Surrogate-model predictions

HfO2 (Pca21), Ag on Hf's site next to Sr on Hf's site by ML-HSE06 (remark: shallow levels aren't counted) => location of ε(0/-1) above the valence band edge 0.89 eV
sinoite (Si2N2O), As_O substitutional defect as a nearest neighbour of an interstitial C atom by ML-predicted HSE06 => fixed-charge binding energy for As_O(-1) + C_i(0) → As_O–C_i(-1) 0.96 eV
hafnon (HfSiO4), complex of a Sr_Hf substitution and an Y_Si substitution by ML-predicted HSE06 (remark: shallow levels aren't counted) => +1/0 level relative to the VBM 0.8 eV
wurtzite AlN, O on N's site next to Se on N's site by estimated HSE06 => binding energy of the complex formed via O_N(-1) + Se_N(+1) → O_N–Se_N(0) 1.28 eV
4H-SiC, magnesium replacing a silicon atom paired with a chromium interstitial by ML-estimated HSE06 => reaction energy gain for Mg_Si(-1) + Cr_i(+2) → Mg_Si–Cr_i(+1) 2.24 eV
h-BN (P63/mmc), La_B substitutional defect and the Al-on-B substitution side by side by ML-predicted HSE06 => binding energy of the complex formed via Al_B(0) + La_B(0) → Al_B–La_B(0) 0.44 eV
diamond cubic Si, Pd_Si-O_i pair by ML-HSE06 (remark: shallow levels aren't counted) => 0/-1 ionization level above the VBM 0.94 eV
zinc-blende GaSb, extra, interstitial potassium atom next to a N_i interstitial by ML-HSE06 => binding energy for E_F pinned at the valence band's top 0.3 eV
YF3, interstitial I in the -1 charge state, orthorhombic by ML-estimated HSE06 => migration barrier 0.83 eV
Al2O3 (R-3c), migration of interstitial Fe, corundum, charge 0 by estimated r2SCAN => migration barrier 2.04 eV
bixbyite Y2O3, Zn on Y's site next to interstitial Cu by estimated HSE06 (remark: shallow levels aren't counted) => +3/+2 ionization level above the VBM 0.18 eV
fluorite CeO2, Te on the O sublattice as a nearest neighbour of the Cu-on-Ce substitution by ML-estimated HSE06 => neutral complex dissociation energy 3.5 eV
β-Ga2O3 (C2/m), N_O-Sn_Ga pair by surrogate HSE06 => binding energy with the Fermi level at the host's own trapped hole's level -2.04 eV
C (Fd-3m), single F interstitial immediately neighbouring the K-on-C substitution by surrogate HSE06 => complex binding energy, K_C(+1) + F_i(-1) → K_C–F_i(0) 3.56 eV
wurtzite GaN (P63mc), F substituting for N and Ti substituting for Ga on neighbouring sites by ML-estimated HSE06 => binding energy, neutral complex from neutral partners 0.62 eV
bulk 2H-WSe2, single Re atom replacing W paired with the Be-on-W substitution at nearest-neighbour distance by estimated HSE06 => equilibrium binding energy at mid-gap 0.9 eV